HgGa2SiAs4 [P-1] by ML-HSE06 hybrid DFT -> estimated band gap 1.0 eV